amorphous germanium-silicon-tellurium (7 at.% Ge, 15 at.% Si and 78 at.% Te) by ML-r2SCAN with HSE06's shift (remark: a learned potential made the glass; this method failed a lab check) -> estimated optical band gap (Tauc) 0.76 eV
La11Y5O24 [C2] by ML-r²SCAN -> electron effective mass m* 0.68 m_0
P4/mmm TaRu(111) on P63/mmc AuSi(0001) by ML-r2SCAN+rVV10 (remark: this method failed a lab check) -> work of interfacial separation 4.00 J/m^2
V3Mo2 [R-3m], (11-20) surface by ML-r²SCAN -> electron work function 4.68 eV